Estimates, from a fitted model

# ML-estimated forbidden gap [eV]; ML-estimated volume modulus [GPa]; ML-estimated thermal conductivity κ [W/m·K]; ML-estimated modulus of rigidity [GPa]
In0.21Ga0.8As0.79P0.2 (No. 160) 1.4, 73, 6.6, 41.2
Bi1.2Sb0.8Te3 0.15, 37.8, 1.2, 19.3
KHgSbSe3 1.7, 20.3, 0.46, 10.4
Hg0.49Cr0.51Ga2Se4 1.7, 41.2, 0.9, 20.9
Cd6Sb7 0.45, 45.6, 1.5, 19.6
F2 (No. 194) 6.3, 3.87, 2.5, 3.49
LiLaH4 3.0, 48.4, 3.5, 39.2
Fe0.21Mn0.79S 2.1, 59, 2.5, 22.3
Rb3Bi1.3I0.7Br9 2.1, 14.0, 0.27, 6.6
Sm3Se2NO11 4.0, 87, 1.5, 32.8
Cu1.7425Ag0.3075Mn0.98Sn0.99Se4 1.2, 55, 1.5, 19.4
CsZn4Ga5Te12 1.7, 27.7, 1.5, 16.8
EuBiO3 2.6, 109, 2.7, 49.1
AlSb0.2As2.8S12H6 2.5, 13.0, 1.7, 8.1
Rb0.8Li0.2Br 6.6, 15.1, 1.0, 7.1
MgHgGeSe4 1.9, 38.4, 0.80, 17.4
RbZn4Ga5S12 3.3, 42.6, 2.1, 24.1
SbNO (No. 14) 2.6, 28.1, 5.9, 19.3
LiAl0.12Te1.88O6 3.1, 94, 5.2, 52
KNb3(MnO3)4 2.6, 131, 2.1, 55
Nd2Hf1.98Zr0.02O7 5.0, 173, 1.9, 93
Mn2CoVO6 1.7, 112, 2.5, 42.8
Rb3Bi2Cl9 3.0, 15.3, 0.37, 7.8
Fe6SO12 2.3, 149, 5.7, 54